Surrogate-model predictions

{"compound": "AlAs", "space_group": "F-43m", "system": "migration of interstitial Au, zinc-blende, charge +1", "method": "surrogate HSE06", "migration barrier [eV]": 0.4}
{"compound": "Ge", "space_group": "Fd-3m", "system": "Se migration by the vacancy mechanism, diamond-cubic, on Ge's site, paired with a vacancy of Ge, charge +1", "method": "surrogate r2SCAN", "rate-limiting migration barrier [eV]": 1.43}
{"compound": "zinc-blende CdTe", "system": "+3 state of diffusing Cl interstitials", "method": "ML-predicted r2SCAN", "rate-limiting migration barrier [eV]": 0.87}
{"compound": "BeO", "space_group": "P63mc", "system": "Fe migration by the interstitial mechanism, wurtzite, charge +3", "method": "surrogate HSE06", "migration barrier [eV]": 1.84}